Surrogate-model predictions

[ML-r2SCAN+rVV10] TiRe(100)/rhombohedral GeTe(112̄0) (remark: this method failed a lab check: work of separation): work of separation = 3.3 J/m²
[ML-r2SCAN+rVV10] Cmcm TaB(111) on Cmce BaSiN2(010) (remark: this method failed a lab check: work of separation): work of separation = 0.8 J/m²
[ML-r2SCAN+rVV10] YNi₂(111)/HfSiS(001): work of separation = 1.9 J/m²
[ML-r2SCAN+rVV10] Ta₂C(0001)/YSi(001): work of separation = 3.2 J/m²
[ML-r2SCAN+rVV10] P63/mmc Ru(0001) on Im-3m Ta(100): work of separation = 5.4 J/m²
[ML-r2SCAN+rVV10] Fm-3m TmN(100) on Fd-3m La2Sn2O7(100): work of separation = 1.1 J/m²
[ML-r2SCAN+rVV10] NiGe(011)/LaCuOS(001) (remark: this method failed a lab check: work of separation): work of separation = 1.6 J/m²
[ML-r2SCAN+rVV10] PrMg(110)/Ti₂N(110): work of separation = 2.3 J/m²
[ML-r2SCAN+rVV10] Fe₂B(001)/RbF(100) (remark: this method failed a lab check: work of separation): work of separation = 0.4 J/m²
[ML-r2SCAN+rVV10] Pnnm FeAs2(101) on F-43m GaSb(100): work of separation = 1.6 J/m²
[ML-r2SCAN+rVV10] LiCoO₂(0001)/CsPbF₃(100): work of separation = 1 J/m²
[ML-r2SCAN+rVV10] CoGa₃(001)/Ni(100): work of separation = 3.8 J/m²
[ML-r2SCAN+rVV10] Mo₂GaC(0001)/LiPb(112̄0): work of separation = 2.6 J/m²
[ML-r2SCAN+rVV10] W₂C(111)/Hf₂N₂S(011̄1) (remark: this method failed a lab check: work of separation): work of separation = 2.2 J/m²
[ML-r2SCAN+rVV10] RbLuO₂(0001)/BaZnOS(110): work of separation = 0.6 J/m²
[ML-r2SCAN+rVV10] YH₂(110)/rhombohedral LaAlO₃(101̄1) (remark: this method failed a lab check: work of separation): work of separation = 1.5 J/m²
[ML-r2SCAN+rVV10] LuPd(100)/ScSe(100): work of separation = 1.5 J/m²
[ML-r2SCAN+rVV10] ScAl₃(110)/BiOBr(001) (remark: this method failed a lab check: work of separation): work of separation = 0.6 J/m²
[ML-r2SCAN+rVV10] Ca(111)/BeAl₂O₄(100) (remark: this method failed a lab check: a work of adhesion's change between two substrates): work of separation = 2 J/m²
[ML-r2SCAN+rVV10] Na(110)/monoclinic ZrO₂(111) (remark: this method failed a lab check: work of separation): work of separation = 0.7 J/m²
[ML-r2SCAN+rVV10] Ta₂Ni(110)/Ti₃Al(0001): work of separation = 5 J/m²
[ML-r2SCAN+rVV10] FeRh(111)/PdGe(011): work of separation = 2.9 J/m²
[ML-r2SCAN+rVV10] Zr₅Al₃C(101̄0)/Si₃Ge(210) [diamond structure (310)] (remark: this method failed a lab check: work of separation): work of separation = 3.1 J/m²
[ML-r2SCAN+rVV10] Pm-3n Mo3Ge(100) on P-3m1 Co2AlSi2(0001): work of separation = 3.9 J/m²
[ML-r2SCAN+rVV10] HfB₁₂(110)/NaAlF₄(010) (remark: this method failed a lab check: work of separation): work of separation = 0.9 J/m²
[ML-r2SCAN+rVV10] Y(0001)/VB(101) (remark: this method has passed no lab check, and failed one on pairs that react): work of separation = 3.2 J/m²
[ML-r2SCAN+rVV10] NdGa₂(0001)/cubic GeTe(100) (remark: this method failed a lab check: work of separation): work of separation = 1.9 J/m²
[ML-r2SCAN+rVV10] Ag(111) on LiYF4(112) (scheelite structure) (remark: this method failed a lab check: a work of adhesion's change between two substrates): work of separation = 0.4 J/m²
[ML-r2SCAN+rVV10] R32 Ni3S2(10-11) on Pm-3m CuAu3(100): work of separation = 2.1 J/m²
[ML-r2SCAN+rVV10] TlCl(110)/V₂MoO₈(010): work of separation = 0.6 J/m²
[ML-r2SCAN+rVV10] R3m KNO3(11-20) on I4/mmm Na4OI2(001): work of separation = 0.2 J/m²
[ML-r2SCAN+rVV10] Nb₃Sn(100)/ZnGeP₂(100) (remark: this method failed a lab check: work of separation): work of separation = 3.2 J/m²